Wherever a method is named below, the value is a machine-learned estimate of what it would give, not a calculation or measurement. Some random noise has been added.

For reference, the estimated r2SCAN work of separation after relaxation for Au(111) on Mo-terminated Mo$_3$Si(001) (A15 structure) with chlorine at a dose of 7.0e14 cm^-2 between them (remark: not checked against measurements) is 0.15 J/m².
With estimated HSE06, the binding energy (positive if they attract) (between neutral defects) for interstitial Ru next to interstitial Zn in wurtzite ZnO (P63mc) is about 0.96 eV.
Going by estimated r²SCAN+rVV10, the interfacial work of separation for the Mo(110)-on-Nb$_2$O$_5$(111) (B-type pentoxide structure) interface carrying silicon at a coverage of 0.86 ML (remark: this method failed a lab check: a work of adhesion's change between two substrates) should be 1.1 J/m².
Modelling the (C_O–Ca_Hf) defect complex in orthorhombic hafnium oxide (#29) with estimated HSE06, one finds that the pair binding energy (energy released on pairing) for neutral pair from neutral constituents is 1.7 eV.
Using estimated HSE06, we find that the complex binding energy (neutral pair from neutral constituents, positive = bound) for the S_{O}-Cu_{Ti} complex in tetragonal strontium titanate is about 1.3 eV.
Evaluating the dopant segregation energy (positive if the dopant prefers the semiconductor interior to every interface site) for an interstitial gold atom sitting between the Pt$_2$Ge film and the Si(001) surface (remark: an idealized interface) with estimated r2SCAN gives -2.59 eV.
Property: energy of segregation (dopant at the optimal interface site minus dopant in the semiconductor); system: an extra vanadium atom between lattice sites at the interface of a-SiO$_{1.22}$N$_{0.52}$ on Si(001) (remark: an idealized interface; a learned potential made the glass); estimated r2SCAN value: 0.1 eV.
At the estimated r2SCAN level, the interfacial segregation energy for one lithium atom in an interstitial position at the Si(110) face beneath a layer of NbIr (remark: an idealized interface) is -0.7 eV.
Estimated HSE06 puts the E_b for neutral pair from neutral constituents (isolated defects minus complex) for interstitial Pd next to interstitial W in zinc-blende AlAs (F-43m) at 1.08 eV.
The value we adopt for the estimated r2SCAN interfacial segregation energy of phosphorus on the Si sublattice at the interface that Si(001) forms with PtSn$_2$ (relaxed from COD 1539835) (remark: an idealized interface) is about -0.69 eV.
With the estimated HSE06 functional, the incremental interstitial binding energy for zinc at an interstitial site added to a cluster of one Ga substituted next to a vacancy in diamond cubic Si (Fd-3m) (remark: all defects neutral) works out to 4.7 eV.
According to estimated r²SCAN+rVV10, the work of separation after relaxation for the Pt(111)/IrO$_2$(110) (rutile structure) stack with an amount of oxygen equivalent to 0.58 ML between the layers (remark: this method has passed no lab check, and failed one on pairs that react) equals about 2.0 J/m².
According to estimated r²SCAN+rVV10, the impurity-modified work of separation for the interface between Ti(0001) and BaO-terminated BaZrO$_3$(001) (cubic perovskite structure) containing silicon at an areal density of 7.4 nm^-2 (remark: this method failed a lab check: a work of adhesion's change between two substrates) equals about 1.47 J/m².
Next is Ag(111) in contact with TiN(110) (rock salt structure) across an interface containing 0.70 ML of nitrogen (remark: not checked against measurements), where estimated r2SCAN puts the film-substrate work of separation (including relaxation, with the impurity remaining on the surface where it is more stable) at 1.66 J/m².
